Output of a DFT surrogate for real and hypothetical materials.

Crystal & Space group & Case & Functional & Remark & Result \\
\hline
orthorhombic NiP$_2$Ru$_3$ & Ibam, No. 72 & - & ML-DFT-r2SCAN & - & plasma energy ħω_p 3.35 eV \\
tetragonal InO$_2$PS$_2$ & I4$_1$md, No. 109 & - & ML-DFT-HSE06 & - & predicted energy gap 3.28 eV \\
monoclinic As$_2$AuIn & P2$_1$/m, No. 11 & V$_\text{In}^{0}$, In-rich & ML-r2SCAN+rVV10 & - & formation energy E$_f$ 2.26 eV \\
orthorhombic PdGe(111) on trigonal SnSe$_2$(0001) & - & - & ML-r2SCAN+rVV10 & this method failed a lab check & W$_{sep}$ 0.99 J/m^2 \\
(100) cubic H$_6$LaNaRb$_2$ surface & Fm$\bar{3}$m, No. 225 & - & ML-DFT-r2SCAN & - & surface formation energy 0.28 J/m^2 \\
monoclinic BMnO$_3$Rb & Cc, No. 9 & - & ML-r2SCAN, without spin-orbit coupling, over all directions & - & CBM effective mass 0.55 m0 \\
hexagonal NbTi & P$\bar{6}$m2, No. 187 & - & ML-DFT-r2SCAN & - & predicted energy gap 0.00 eV \\
InAsP (P content 68.75%)/CdS heterostructure, pseudomorphic on InP(001) & - & - & ML-HSE06 + SOC & this method failed a lab check & band offset CBM(CdS) − CBM(InAs$_{0.3125}$P$_{0.6875}$) -0.05 eV \\